formula	symmetry	functional	result
Ag3Ca2Ga4Pd	No. 115	ML-DFT (r2SCAN)	ωp 5.55 eV
In3Ir2Li3	No. 160	an ML model of the bands' velocities (r²SCAN, with PBEsol's spin-orbit correction)	ħω_p (r²SCAN) 4.93 eV
Au5Hf11Mo33Pd15	No. 139	ML-DFT (r2SCAN)	ωp 2.90 eV
LaZn3	No. 62	ML-DFT (r2SCAN)	ħω_p (r²SCAN) 3.02 eV
BiN2Y3	No. 139	ML-DFT (r2SCAN)	ωp 1.97 eV
CuIn4Pt14Ta2Ti12	No. 44	ML-DFT (r2SCAN)	ωp 2.20 eV
Ni3Rh2Sc4	No. 47	ML-DFT (r2SCAN)	ωp 4.17 eV
AlGa3P3	No. 123	ML-DFT (r2SCAN)	ħω_p (r²SCAN) 5.16 eV
Au6Ge3In5Mg6Sn4	No. 11	ML-DFT (r2SCAN)	ωp 4.27 eV
Nb3Ti	No. 166	ML-r²SCAN, from the Fermi surface	average unscreened plasma frequency 5.41 eV
B4CrTa	No. 71	ML-DFT (r2SCAN)	ωp 4.09 eV
Ge2Hf3Ir2NbTi3W	No. 129	ML-r²SCAN, from the Fermi surface	average unscreened plasma frequency 3.16 eV
Mo2NbPd9	No. 123	ML-DFT (r2SCAN)	ωp 3.38 eV
Cu2Pt7Zr3	No. 166	ML-DFT (r2SCAN)	ωp 3.27 eV
Ag7Al32Bi12Na	No. 183	ML-DFT (r2SCAN)	ωp 2.58 eV
Au2Ga5Sr	No. 71	ML-DFT (r2SCAN)	ωp 5.24 eV
Ca2Co6Ge3I3Pb	No. 150	ML-DFT (r2SCAN)	ωp 1.99 eV
V3Co2Ir3	Pmmm	ML-DFT (r2SCAN)	ωp 3.96 eV
Fe7Mn	No. 225	ML-DFT (r2SCAN)	ωp 4.93 eV
La14In3Ga6Ni3	C2/m	ML-DFT (r2SCAN)	ωp 1.57 eV
AsBiFe	No. 14	ML-DFT (r2SCAN)	ωp 2.67 eV
BaPd2ScSn3Sr5	No. 191	ML-DFT (r2SCAN)	ωp 1.72 eV
Cu4Hf3Sc6	No. 139	ML-DFT (r2SCAN)	ωp 2.77 eV
Co2NbPt	No. 123	ML-DFT (r2SCAN)	ωp 3.34 eV
Ag2GaNi3	No. 15	ML-r²SCAN, from the Fermi surface	average unscreened plasma frequency 4.47 eV
Ga3Mo7S9Zr5	No. 6	ML-DFT (r2SCAN)	ωp 1.94 eV
AlMg2Pd8	No. 12	ML-r²SCAN, from the Fermi surface	average unscreened plasma frequency 4.32 eV
Ag2GeMgSeZn	No. 47	ML-DFT (r2SCAN)	ωp 2.84 eV
LaPt2Si4	No. 62	ML-DFT (r2SCAN)	ωp 3.21 eV
BeSi2Zr	No. 129	ML-DFT (r2SCAN)	ωp 3.51 eV
Ru2MnGa	Fm-3m	ML-DFT (r2SCAN)	ωp 2.94 eV
Ge3Pt12Ti	No. 62	ML-DFT (r2SCAN)	ωp 2.05 eV